Rough figures, taken from calculations and perturbed at random.

The predicted segregation energy (from the interior of GaN) for Al- or Ga-site Sc at the Al$_{0.25}$Ga$_{0.75}$N-on-GaN(0001) interface (0.95×10¹⁴/cm²), using approximate r²SCAN, is -0.02 eV.
The transition level above valence band (0/-1) that approximate PBE0 assigns to substitutional Hf on the Al site next to substitutional Hf on the Al site in wurtzite aluminum nitride is about 5.3 eV.
This section concerns In$_{0.0625}$Al$_{0.9375}$P/In$_{0.375}$Al$_{0.25}$Ga$_{0.375}$P on AlP$_{0.875}$Sb$_{0.125}$(001), whose hole barrier from the first layer into the second in approximate HSE06 with spin–orbit coupling is about -0.46 eV.
According to approximate HSE06 with spin–orbit coupling, the hole barrier from the first layer into the second for Zn$_{0.5625}$Mg$_{0.4375}$Se$_{0.9375}$Te$_{0.0625}$/Hg$_{0.3125}$Zn$_{0.0625}$Cd$_{0.625}$S on InP(001) equals 0.2 eV.
For a system consisting of the Al–vacancy pair in diamond-cubic germanium (remark: Al_Ge–v_Ge(-2) may not be converged), the approximate HSE binding energy (positive if they attract) (Fermi level at the valence band's top) is about 0.69 eV.
Approximate r2SCAN+rVV10 with HSE06 band edges hole barrier from the lower sheet into the upper for PtSSe/WTeS bilayer (remark: this method failed a lab check: barrier for holes): 0.1 eV.
If approximate HSE is used for Li_i at the Si$_{0.75}$Ge$_{0.25}$/Si(110) heterointerface (1.19×10¹⁴/cm²) (remark: the alloy is an ordered stand-in), the resulting partition energy (inside Si0.75Ge0.25 less inside Si) is about -0.1 eV.
As for a F$\bar{4}$3m CdTe(110)/P6$_{3}$/mmc LiO(10$\bar{1}$2) heterostructure, the conduction offset (film less substrate) with approximate r2SCAN+rVV10 with HSE06 band edges comes out at about -1.27 eV.
Here the migration barrier (in all three dimensions) for Hf migration by the interstitial mechanism in MgO (Fm-3m, rock-salt, charge +2, unpaired electrons: 2) (remark: If the spin changes on the way, to 0 unpaired electrons, the barrier in r2SCAN could be as low as 0.82 eV; If the spin changes on the way, to 0 unpaired electrons, the barrier in HSE06 could be as low as 0.78 eV) is given by approximate r²SCAN as 1.76 eV.
If you need the transition level below conduction band (-1/-4) for a vacant Zr site in monoclinic zirconia (remark: the host may rearrange around v_Zr(-1); v_Zr can rearrange into a lower defect), approximate HSE gives about 3.1 eV.
